Estimated by a model fitted to DFT

{"formula": "wurtzite AlN", "case": "La–O defect pair (La_Al–O_N)", "xc": "ML-estimated HSE06", "Eb (energy cost of separating the pair) for Fermi energy at the conduction band edge [eV]": 1.22}
{"formula": "zinc blende Si0.5Ge0.5", "case": "Mg–N defect pair (Mg_Ge–N_Ge), alloy with ordered site occupancy", "xc": "ML-estimated HSE06", "Eb (energy cost of separating the pair) for Mg_Ge^{×} + N_Ge^{•} ⇌ (Mg_Ge–N_Ge)^{•} [eV]": 0.93}
{"formula": "beta-Si3N4", "sg": "P63/m", "case": "As on Si's site next to Hf on Si's site", "xc": "ML-HSE06", "Eb (energy cost of separating the pair) for Fermi energy at mid-gap [eV]": 0.14}
{"formula": "diamond cubic Si", "sg": "Fd-3m", "case": "Pt on Si's site next to interstitial Si", "xc": "ML-estimated HSE06", "Eb (energy cost of separating the pair) for Pt_Si^{×} + Si_i^{•} ⇌ (Pt_Si–Si_i)^{•} [eV]": 2.32}
{"formula": "m-HfO2", "case": "Be–Li defect pair (Be_i–Li_i)", "xc": "ML-estimated HSE06", "Eb (energy cost of separating the pair) for Fermi energy at the conduction band edge [eV]": 0.45}
{"formula": "tetragonal GeO2", "case": "Be–W defect pair (Be_Ge–W_Ge)", "xc": "ML-estimated HSE06", "Eb (energy cost of separating the pair) for neutral defects [eV]": 5.93}
{"formula": "zircon-type ZrSiO4", "case": "Mg–P defect pair (Mg_Zr–P_Zr)", "xc": "ML-estimated HSE06", "Eb (energy cost of separating the pair) for Mg_Zr′′ + P_Zr′′′ ⇌ (Mg_Zr–P_Zr)′′′′′ [eV]": -1.55}
{"formula": "β-Ga2O3", "sg": "C2/m", "case": "C–Na defect pair (C_i–Na_i)", "xc": "ML-HSE06", "Eb (energy cost of separating the pair) for Fermi energy at mid-gap [eV]": -0.45}
{"formula": "zinc-blende GaAs", "sg": "F-43m", "case": "Fe on Ga's site next to interstitial Li", "xc": "ML-HSE06", "Eb (energy cost of separating the pair) for Fe_Ga′ + Li_i^{•} ⇌ (Fe_Ga–Li_i)^{×} [eV]": 0.48}
{"formula": "4H-SiC", "sg": "P63mc", "case": "Fe–O defect pair (Fe_Si–O_i)", "xc": "ML-predicted HSE06", "Eb (energy cost of separating the pair) for Fermi energy at the valence band edge [eV]": 0.77}
{"formula": "α-Al2O3", "sg": "R-3c", "case": "Y on Al's site next to interstitial Cl", "xc": "surrogate HSE06", "Eb (energy cost of separating the pair) for Y_Al^{•} + Cl_i^{••} ⇌ (Y_Al–Cl_i)^{•••} [eV]": 0.15}
{"formula": "quartz (SiO2)", "sg": "P3221", "case": "As–P defect pair (As_O–P_Si)", "xc": "ML-HSE06", "Eb (energy cost of separating the pair) for Fermi energy at mid-gap [eV]": 2.33}
{"formula": "α-GaN", "case": "Na–Zn defect pair (Na_Ga–Zn_Ga)", "xc": "estimated HSE06", "Eb (energy cost of separating the pair) for Na_Ga^{×} + Zn_Ga^{×} ⇌ (Na_Ga–Zn_Ga)^{×} [eV]": 0.85}
{"formula": "diamond-cubic Ge", "sg": "Fd-3m", "case": "B on Ge's site next to Sb on Ge's site", "xc": "ML-HSE06", "Eb (energy cost of separating the pair) for Fermi energy at the valence band edge [eV]": 0.34}
{"formula": "wurtzite ZnO", "sg": "P63mc", "case": "Hf–Cr defect pair (Hf_Zn–Cr_i)", "xc": "ML-predicted HSE06", "Eb (energy cost of separating the pair) for Hf_Zn^{••} + Cr_i^{•••} ⇌ (Hf_Zn–Cr_i)^{•••••} [eV]": -2.26}
{"formula": "monoclinic ordered Hf0.5Zr0.5O2", "sg": "Pc", "case": "Cd–W defect pair (Cd_Hf–W_Zr), alloy with ordered site occupancy", "xc": "surrogate HSE06", "Eb (energy cost of separating the pair) for Fermi level at the host's own trapped hole's level [eV]": 0.2}